Surrogate-model predictions

## Fm-3m Ag(110) on Immm Na2PtO2(011)
estimated r²SCAN+rVV10 results
remark: this method failed a lab check: work of separation
W<sub>sep</sub>: 0.7 J/m2

## MoP (0001)/TiAl (101)
estimated r²SCAN+rVV10 results
W<sub>sep</sub>: 4.9 J/m2

## Ga (010) on an Al-terminated AlB<sub>2</sub> (0001) substrate
estimated r²SCAN+rVV10 results
remark: this method has passed no lab check, and failed one on pairs that react
W<sub>sep</sub>: 1.8 J/m2

## Ag (100)/GdNbO<sub>4</sub> (22-1)
estimated r²SCAN+rVV10 results
remark: this method failed a lab check: work of separation
W<sub>sep</sub>: 0.8 J/m2

## tetragonal YSi<sub>2</sub> (001)/NdCd (111)
estimated r²SCAN+rVV10 results
W<sub>sep</sub>: 2.1 J/m2

## Cu<sub>2</sub>HgSiTe<sub>4</sub> (110)/trigonal GeO<sub>2</sub> (01-11)
estimated r²SCAN+rVV10 results
W<sub>sep</sub>: 1.2 J/m2

## La (001) on a Pd-terminated PdCoO<sub>2</sub> (0001) substrate
estimated r²SCAN+rVV10 results
remark: this method has passed no lab check, and failed one on pairs that react
W<sub>sep</sub>: 4.4 J/m2

## Ru (0001)/Sr<sub>2</sub>B<sub>2</sub>O<sub>5</sub> (101)
estimated r²SCAN+rVV10 results
remark: this method failed a lab check: work of separation
W<sub>sep</sub>: 0.6 J/m2

## K<sub>3</sub>Sb (10-10)/PbS (110)
estimated r²SCAN+rVV10 results
W<sub>sep</sub>: 0.6 J/m2

## Pd (111) on a TiSi (210) substrate
estimated r²SCAN+rVV10 results
remark: this method has passed no lab check, and failed one on pairs that react
W<sub>sep</sub>: 4.1 J/m2

## SrGa<sub>4</sub> (101)/NaBr (100)
estimated r²SCAN+rVV10 results
remark: this method failed a lab check: work of separation
W<sub>sep</sub>: 0.5 J/m2

## P63/mmc C(0001) on R-3m RbLuSe2(0001)
estimated r²SCAN+rVV10 results
remark: this method failed a lab check: work of separation
W<sub>sep</sub>: 0.2 J/m2